ML-DFT (r2SCAN) predicts that a-Si$_{55}$Zr$_{45}$ (remark: a learned potential made the glass) has a formation energy relative to the pure elements of -0.61 eV atom⁻¹.
ML-r2SCAN+rVV10 gives amorphous Ca44Si35Mo21 oxide (remark: a learned potential made the glass) a formation energy relative to the pure elements of -3.01 eV atom⁻¹.
ML-r2SCAN+rVV10 gives a-MgO-ZnO-Nb$_{2}$O$_{5}$-SnO$_{2}$ (molar ratio 36.7:32.2:11.1:20) (remark: a learned potential made the glass) a formation energy relative to the pure elements of -2.37 eV atom⁻¹.
ML-DFT (r2SCAN) predicts that a-Ni$_{54}$Zr$_{27}$N$_{19}$ (remark: a learned potential made the glass) has a formation energy relative to the pure elements of -0.61 eV atom⁻¹.
ML-r2SCAN+rVV10 predicts that a-In$_{46}$Te$_{37}$Si$_{17}$ (remark: a learned potential made the glass) has a formation energy relative to the pure elements of -0.11 eV atom⁻¹.
ML-r2SCAN+rVV10 gives a-SrO-HfO$_{2}$-Al$_{2}$O$_{3}$ (molar ratio 64.9:32:3.1) (remark: a learned potential made the glass) a formation energy relative to the pure elements of -3.37 eV atom⁻¹.
ML-DFT (r2SCAN) gives Ti$_{59}$Zr$_{41}$ amorphous alloy (remark: a learned potential made the glass) a formation energy relative to the pure elements of 0.14 eV atom⁻¹.
ML-r2SCAN+rVV10 gives a-H$_{25}$Nb$_{75}$ (mass density 1.960 g cm⁻³) (remark: a learned potential made the glass) a formation energy relative to the pure elements of 0.05 eV atom⁻¹.
ML-r2SCAN+rVV10 gives amorphous Ti61Zr21Si18 oxide (remark: a learned potential made the glass) a formation energy relative to the pure elements of -3.30 eV atom⁻¹.
ML-r2SCAN+rVV10 gives a-P$_{2}$O$_{5}$-SiO$_{2}$-B$_{2}$O$_{3}$-ZrO$_{2}$ (molar ratio 31.3:58.5:4.8:5.4) (remark: a learned potential made the glass) a formation energy relative to the pure elements of -2.64 eV atom⁻¹.
ML-r2SCAN+rVV10 predicts that a-Ga$_{56}$Sb$_{31}$Ge$_{13}$ (remark: a learned potential made the glass) has a formation energy relative to the pure elements of 0.07 eV atom⁻¹.
ML-r2SCAN+rVV10 predicts that a-SiO$_{2}$-Y$_{2}$O$_{3}$-Sc$_{2}$O$_{3}$ (molar ratio 79.5:10.2:10.2) (remark: a learned potential made the glass) has a formation energy relative to the pure elements of -3.24 eV atom⁻¹.
ML-r2SCAN+rVV10 predicts that a-Si$_{0.57}$B$_{0.27}$Sn$_{0.16}$O$_{1.38}$N$_{0.32}$ (remark: a learned potential made the glass) has a formation energy relative to the pure elements of -2.28 eV atom⁻¹.
ML-r2SCAN+rVV10 gives a-GeO$_{2}$-ZrO$_{2}$ (molar ratio 62:38) (remark: a learned potential made the glass) a formation energy relative to the pure elements of -2.43 eV atom⁻¹.
ML-r2SCAN+rVV10 gives a-WO$_{3}$-Nb$_{2}$O$_{5}$ (molar ratio 81:19) (remark: a learned potential made the glass) a formation energy relative to the pure elements of -2.36 eV atom⁻¹.
ML-r2SCAN+rVV10 predicts that amorphous Al96Zr4 oxide (remark: a learned potential made the glass) has a formation energy relative to the pure elements of -3.24 eV atom⁻¹.